Sr2CoO3Cl in P21/m by ML-r²SCAN+U+rVV10 => static dielectric constant 16.3